{"compound": "carbon(111) [Fd-3m] deposited on InGaAs2(100) [P-4m2] [zincblende (110)]", "method": "ML-r²SCAN+rVV10 with HSE06 band edges", "hole barrier from C into InGaAs2 [eV]": -0.41}
{"compound": "CdZnTe2(112) [P-4m2] [zincblende (110)] deposited on cuprous oxide (110) [Pn-3m]", "method": "ML-r²SCAN+rVV10 with HSE06 band edges", "hole barrier from CdZnTe2 into Cu2O [eV]": 0.09}
{"compound": "sodium chloride (100) [Fm-3m] deposited on beryllium selenide (110) [F-43m]", "method": "ML-r²SCAN+rVV10 with HSE06 band edges", "hole barrier from NaCl into BeSe [eV]": -2.46}
{"compound": "neodymium oxysulfide (0001) [P-3m1] deposited on boron nitride (0001) [P63/mmc]", "method": "ML-r²SCAN+rVV10 with HSE06 band edges", "remark": "4f levels left out", "hole barrier from Nd2O2S into BN [eV]": 0.82}
{"compound": "Ba2ZrO4(001) [I4/mmm] deposited on Ga2AsP(100) [P-4m2] [zincblende (110)]", "method": "ML-r²SCAN+rVV10 with HSE06 band edges", "hole barrier from Ba2ZrO4 into Ga2AsP [eV]": -2.09}
{"compound": "copper gallium sulfide (110) [I-42d] deposited on copper tantalum sulfide (110) [P-43m]", "method": "ML-r²SCAN+rVV10 with HSE06 band edges", "hole barrier from CuGaS2 into Cu3TaS4 [eV]": 0.05}
{"compound": "Ag2BaGeS4(100) [I-42m] deposited on chromium germanium telluride (0001) [R-3]", "method": "ML-r²SCAN+rVV10 with HSE06 band edges", "hole barrier from Ag2BaGeS4 into CrGeTe3 [eV]": -0.21}
{"compound": "P6222 CrSi2(10-10) on P2/c GdTaO4(11-1)", "method": "ML-r²SCAN+rVV10 with HSE06 band edges", "remark": "4f levels left out", "hole barrier from CrSi2 into GdTaO4 [eV]": 4.18}
{"compound": "P4mm PbTiO3(100) on P-3m1 BaMg2Sb2(10-11)", "method": "ML-r²SCAN+rVV10 with HSE06 band edges", "hole barrier from PbTiO3 into BaMg2Sb2 [eV]": -2.61}
{"compound": "strontium fluoride (111) [Fm-3m] deposited on zinc silicate (12-3-1) [R-3], lattice match 2", "method": "ML-r²SCAN+rVV10 with HSE06 band edges", "hole barrier from SrF2 into Zn2SiO4 [eV]": -2.12}
{"compound": "beryllium oxide (11-20) [P63mc] deposited on zinc germanium nitride (010) [Pna21]", "method": "ML-r²SCAN+rVV10 with HSE06 band edges", "hole barrier from BeO into ZnGeN2 [eV]": -2.07}
{"compound": "rubidium bromide (100) [Fm-3m] deposited on antimony selenide (100) [Pnma]", "method": "ML-r²SCAN+rVV10 with HSE06 band edges", "hole barrier from RbBr into Sb2Se3 [eV]": -1.31}